Estimated by a model fitted to DFT

1. P-3m1 La2O2Se(01-11) on I41/a SrZnF4(101): estimated r²SCAN+rVV10 work of separation W_sep 1.15 J m⁻²